# Learned estimates of DFT results for known or invented materials

Calculations on the (10-17) surface of Bi2Cu4Te3Se2 in R-3m with ML-DFT-r2SCAN yield an E_vac − E_F of 4.66 eV.
With ML-r2SCAN+rVV10, we obtain for the (20-1) monoclinic Ga2RhTe6 surface in C2/m an E_vac − E_F of 5.07 eV.